Machine-learning estimates (not first-principles results)

amorphous Ge-Se-S-Sb (33 at.% Se, 21 at.% S and 6 at.% Sb, balance Ge); ML-r2SCAN with HSE06's shift (remark: a learned potential made the glass; this method failed a lab check); predicted Tauc gap: 1.11 eV
amorphous silicon aluminum barium oxide (Si$_{0.58}$Al$_{0.28}$Ba$_{0.14}$O$_{1.72}$); ML-r2SCAN with HSE06's shift (remark: a learned potential made the glass; this method failed a lab check); predicted Tauc gap: 6.53 eV
amorphous La-Sb-Te-Se (29 at.% Sb, 25 at.% Te and 5 at.% Se, balance La); ML-r2SCAN with HSE06's shift (remark: a learned potential made the glass; this method failed a lab check); predicted Tauc gap: 1.55 eV
amorphous Ta52Zr30Li18 oxide; ML-r2SCAN with HSE06's shift (remark: a learned potential made the glass; this method failed a lab check); predicted Tauc gap: 4.80 eV
amorphous silicon boron germanium oxide (Si$_{0.7}$B$_{0.25}$Ge$_{0.05}$O$_{1.875}$); ML-r2SCAN with HSE06's shift (remark: a learned potential made the glass; this method failed a lab check); predicted Tauc gap: 7.10 eV
amorphous Si$_{24.6}$La$_{17.1}$O$_{25.7}$N$_{32.7}$; ML-r2SCAN with HSE06's shift (remark: a learned potential made the glass; this method failed a lab check); predicted Tauc gap: 3.98 eV
amorphous Si92Na8 oxynitride with 33% N; ML-r2SCAN with HSE06's shift (remark: a learned potential made the glass; this method failed a lab check); predicted Tauc gap: 5.40 eV
amorphous B78Co22 oxynitride with 25% N; ML-r2SCAN with HSE06's shift (remark: a learned potential made the glass; this method failed a lab check); predicted Tauc gap: 4.38 eV
amorphous Hf63Nb21Zr16 oxide; ML-r2SCAN with HSE06's shift (remark: a learned potential made the glass; this method failed a lab check); predicted Tauc gap: 4.41 eV
amorphous Si$_{37.9}$B$_{4.2}$O$_{9.3}$N$_{48.6}$; ML-r2SCAN with HSE06's shift (remark: a learned potential made the glass; this method failed a lab check); predicted Tauc gap: 4.57 eV
amorphous Y61Ti20Zr19 oxide; ML-r2SCAN with HSE06's shift (remark: a learned potential made the glass; this method failed a lab check); predicted Tauc gap: 4.58 eV
amorphous Sr68Nb32 oxide; ML-r2SCAN with HSE06's shift (remark: a learned potential made the glass; this method failed a lab check); predicted Tauc gap: 4.70 eV
amorphous Se-As-Zn (20 at.% As and 17 at.% Zn, balance Se); ML-r2SCAN with HSE06's shift (remark: a learned potential made the glass; this method failed a lab check); predicted Tauc gap: 1.60 eV
amorphous (Hf$_{0.55}$Ti$_{0.3}$Zr$_{0.15}$)O$_2$; ML-r2SCAN with HSE06's shift (remark: a learned potential made the glass; this method failed a lab check); predicted Tauc gap: 4.32 eV
amorphous Hf$_{30.2}$Y$_{4.5}$Si$_3$O$_{40.5}$N$_{21.8}$; ML-r2SCAN with HSE06's shift (remark: a learned potential made the glass; this method failed a lab check); predicted Tauc gap: 3.64 eV
amorphous Si74Y13Al13 oxide; ML-r2SCAN with HSE06's shift (remark: a learned potential made the glass; this method failed a lab check); predicted Tauc gap: 6.68 eV
amorphous Hf52Si29Ta19 oxide; ML-r2SCAN with HSE06's shift (remark: a learned potential made the glass; this method failed a lab check); predicted Tauc gap: 5.17 eV
amorphous Se-Te-Si-Ge (21 at.% Te, 12 at.% Si and 8 at.% Ge, balance Se); ML-r2SCAN with HSE06's shift (remark: a learned potential made the glass; this method failed a lab check); predicted Tauc gap: 1.25 eV
amorphous Si$_{33.1}$Zr$_5$O$_{33.4}$N$_{28.5}$; ML-r2SCAN with HSE06's shift (remark: a learned potential made the glass; this method failed a lab check); predicted Tauc gap: 3.86 eV
amorphous tin zirconium indium oxide (Sn$_{0.43}$Zr$_{0.3}$In$_{0.27}$O$_{1.865}$); ML-r2SCAN with HSE06's shift (remark: a learned potential made the glass; this method failed a lab check); predicted Tauc gap: 3.19 eV
amorphous Si65Ca35 oxynitride with 20% N; ML-r2SCAN with HSE06's shift (remark: a learned potential made the glass; this method failed a lab check); predicted Tauc gap: 5.62 eV
amorphous titanium hafnium niobium oxide (Ti$_{0.56}$Hf$_{0.37}$Nb$_{0.07}$O$_{2.035}$); ML-r2SCAN with HSE06's shift (remark: a learned potential made the glass; this method failed a lab check); predicted Tauc gap: 4.13 eV
amorphous Sb11Ge31Si37Te21; ML-r2SCAN with HSE06's shift (remark: a learned potential made the glass; this method failed a lab check); predicted Tauc gap: 0.54 eV
amorphous Y$_{21.6}$La$_{20.2}$Sr$_{3.1}$O$_{33.6}$N$_{21.5}$; ML-r2SCAN with HSE06's shift (remark: a learned potential made the glass; this method failed a lab check); predicted Tauc gap: 2.84 eV
amorphous Y-Hf-Te-O (cation ratio Y:Hf:Te = 79:12:9); ML-r2SCAN with HSE06's shift (remark: a learned potential made the glass; this method failed a lab check); predicted Tauc gap: 4.45 eV
amorphous Te-Sb-S-Pb (35 at.% Sb, 13 at.% S and 11 at.% Pb, balance Te); ML-r2SCAN with HSE06's shift (remark: a learned potential made the glass; this method failed a lab check); predicted Tauc gap: 0.78 eV
glassy Ge15.9In11.6Si7.8O64.7; ML-r2SCAN with HSE06's shift (remark: a learned potential made the glass; this method failed a lab check); predicted Tauc gap: 3.59 eV
amorphous Si$_{37}$Nb$_{3.7}$O$_{11.9}$N$_{47.5}$; ML-r2SCAN with HSE06's shift (remark: a learned potential made the glass; this method failed a lab check); predicted Tauc gap: 3.42 eV
amorphous Hf$_{28}$W$_{4.9}$Zr$_{2.1}$O$_{45.5}$N$_{19.5}$; ML-r2SCAN with HSE06's shift (remark: a learned potential made the glass; this method failed a lab check); predicted Tauc gap: 3.33 eV
amorphous (Si$_{0.65}$Zr$_{0.18}$Ti$_{0.17}$)O$_2$; ML-r2SCAN with HSE06's shift (remark: a learned potential made the glass; this method failed a lab check); predicted Tauc gap: 4.79 eV
amorphous Ge-Ti-As-Se (32 at.% Ti, 6 at.% As and 3 at.% Se, balance Ge); ML-r2SCAN with HSE06's shift (remark: a learned potential made the glass; this method failed a lab check); predicted Tauc gap: 1.81 eV
amorphous hafnium lanthanum tantalum oxide (Hf$_{0.43}$La$_{0.41}$Ta$_{0.16}$O$_{1.875}$); ML-r2SCAN with HSE06's shift (remark: a learned potential made the glass; this method failed a lab check); predicted Tauc gap: 5.21 eV